Values estimated by a neural network for possibly hypothetical materials (not simulated directly)

ML-r2SCAN+rVV10 with HSE06 band edges run on CaMg2N2(0001) covered by CdSnP2(100) finished: valence offset (film less substrate) = 0.31 eV
ML-r2SCAN+rVV10 with HSE06 band edges run on BaZrO3(100) covered by CaS(100) finished: valence offset (film less substrate) = 1.76 eV
ML-r2SCAN+rVV10 with HSE06 band edges run on hexagonal CuAlO2(10-10) covered by Ac2O3(0001) finished: valence offset (film less substrate) = -0.86 eV
ML-r2SCAN+rVV10 with HSE06 band edges run on P3121 GaAsO4(0001) on P42/mnm ZnF2(100) finished: valence offset (film less substrate) = 0.91 eV
ML-r2SCAN+rVV10 with HSE06 band edges run on SiC(110) (F-43m) covered by LaLuO3(100) finished: valence offset (film less substrate) = -2.13 eV
ML-r2SCAN+rVV10 with HSE06 band edges run on LaInO3(001) covered by GeSe(100) finished: valence offset (film less substrate) = 2.46 eV
ML-r2SCAN+rVV10 with HSE06 band edges run on Cu2CdSiTe4(001) covered by BAs(111)B finished: valence offset (film less substrate) = 0.59 eV
ML-r2SCAN+rVV10 with HSE06 band edges run on MnPS3(001) covered by Na3Sb(0001) finished: valence offset (film less substrate) = 2.43 eV
ML-r2SCAN+rVV10 with HSE06 band edges run on CaAl4O7(110) covered by K2O(111) finished: valence offset (film less substrate) = 2.16 eV
ML-r2SCAN+rVV10 with HSE06 band edges run on TiS2(0001) covered by SrF2(111) finished: valence offset (film less substrate) = -3.13 eV
ML-r2SCAN+rVV10 with HSE06 band edges run on cubic HfO2(110) covered by RbTbSe2(0001) (remark: 4f levels left out) finished: valence offset (film less substrate) = 4.45 eV
ML-r2SCAN+rVV10 with HSE06 band edges run on Fm-3m KF(100) on R-3m KSmS2(10-14) (remark: 4f levels left out) finished: valence offset (film less substrate) = -4.36 eV